Neural-network predictions for materials that may not exist (not calculations).

ML-HSE06 gives Mg3O12S3SbSr4 in I4_1/a an estimated band gap of 1.27 eV.
an ML model of a dielectric-dependent hybrid+SOC predicts that Y0.5Bi0.5InO3/SrZrO3, (001) orientation, at the in-plane lattice constant of LaYO3 (remark: this method failed a lab check) has a hole barrier from the first layer into the second of 1.07 eV.
ML-r²SCAN+rVV10 predicts that non-crystalline Sb41As35Te14P10 (remark: a learned potential made the glass) has a Young's modulus of 30.9 GPa.
ML-r²SCAN+rVV10 with HSE06 band edges gives tetragonal Ba3In2O6(001) on cubic SnTe(111), lattice match 2 a valence offset (film less substrate) of -2.53 eV.
ML-r2SCAN predicts that MgMnSb2P2O8 in P-1 has a static permittivity of 10.4.
ML-r²SCAN+rVV10 gives Li5N2Ti4Tl2 in P3m1 a shear modulus of 51 GPa.
ML-r²SCAN+rVV10 predicts that the PdSe24Si3Sn8(11-20) surface in R3 has an ionization potential of 5.69 eV.
ML-r2SCAN gives Al6PdSr2 in P-3m1 a bulk modulus of 63 GPa.
ML-r2SCAN gives GaMo2W in P4/mmm an energy of formation of -0.01 eV per atom.
ML-r2SCAN predicts that the AlAuBaZn2(110) surface in I4mm has a surface energy of 0.78 J/m².
ML-r²SCAN+rVV10 predicts that the CuInMgTe3(101) surface in I-42d has a surface energy of 0.50 J/m².
ML-r2SCAN predicts that AgAuMg6 in P-6m2 has a plasma frequency of 6.43 eV.
ML-r²SCAN+rVV10 predicts that Ag3GeIn2Sb8Sc3Zn in C2/c (remark: without LO-TO splitting) has a top optical phonon of 235 cm⁻¹.
ML-HSE06 gives IKO6Sn in P312 an electronic permittivity of 2.79.
ML-r²SCAN+rVV10 with HSE06 band edges predicts that Ga substituting for Bi in BiSb7Te12 in C2/m (remark: further charges may be stable) has a transition level above valence band (0/-1) of 0.16 eV.
ML-r2SCAN gives Cd3SeTe2 in C2/m a mean lattice thermal conductivity with one isotope of each element at 300 K by the Boltzmann equation in r2SCAN of 1.87 W/(m K).